Formula & Space group & Theory & CBM effective mass [m_e] \\
\hline
Hg₂TaO₃(AsO₄) & Cm & ML-r2SCAN & 0.42 \\
Cs₂AgYF₆ & Pmna & ML-r2SCAN & 0.59 \\
AsH12C6N2Cl3 & P21 & ML-r2SCAN+rVV10 & 3.8 \\
Cs2Sr3Ga4P6 & I-4m2 & ML-r2SCAN & 0.45 \\
Mg₂GeSe₂S₂ & Pnma & ML-r2SCAN+rVV10 & 0.57 \\
CeZr4O10 & I4/mmm & ML-r2SCAN & 19.0 \\
Cs₄AlPbBr₉ & C2 & ML-r2SCAN+rVV10 & 1.24 \\
Sr₆Nb₂O₁₁ & P1 & ML-r2SCAN+rVV10 & 2.07 \\
Rb₄Zr₅O₁₂ & R3̄ & ML-r2SCAN+rVV10 & 2.14 \\
RbCl·H2O & Pmm2 & ML-r2SCAN+rVV10 & 0.44 \\
Eu₅(PO₄)₃Br & P6₃/m & ML-r2SCAN & 0.53 \\
NaInF₄ & I4₁md & ML-r2SCAN & 0.59 \\